Estimated by a model fitted to DFT

silicon, Li_i defect in the first coordination shell of the Ag-on-Si substitution
functional: ML-estimated HSE06
binding energy (attraction positive) for Ag_Si(0) + Li_i(+1) → Ag_Si–Li_i(+1): 0.42 eV

molybdenite (MoS2) (space group P63/mmc), Ag_Mo-K_i pair
functional: ML-predicted HSE06
binding energy (positive if they attract) (Ag_Mo(-1) + K_i(+1) → Ag_Mo–K_i(0)): 0.65 eV

monoclinic ZrO2, complex of tellurium in place of one oxygen atom and interstitial copper
functional: ML-predicted HSE06
fixed-charge binding energy (q = +6): -0.98 eV

wurtzite ZnO, Li at an interstitial site in the first coordination shell of As at a site normally held by O
functional: ML-predicted HSE06
binding energy of the pair in charge state +1: 0.33 eV

α-quartz SiO2, gallium in place of one oxygen atom next to a Na_Si substitution
functional: surrogate HSE06
binding energy (positive if they attract) (Ga_O(+1) + Na_Si(0) → Ga_O–Na_Si(+1)): 8.35 eV

bulk 2H-WS2, 1NN complex of substitutional Be on the W site with the C-on-S substitution
functional: surrogate HSE06
binding energy of the complex formed via Be_W(-2) + C_S(-1) → Be_W–C_S(-3): -0.63 eV

rock-salt MgO, substitutional Ge on the Mg sublattice paired with an extra, interstitial C atom
functional: ML-HSE06
association energy for Ge_Mg(0) + C_i(-2) → Ge_Mg–C_i(-2): 2.02 eV

baddeleyite-type HfO2, Sn on Hf's site next to interstitial N
functional: surrogate HSE06
binding energy (positive if they attract) (Sn_Hf(0) + N_i(+2) → Sn_Hf–N_i(+2)): 0.3 eV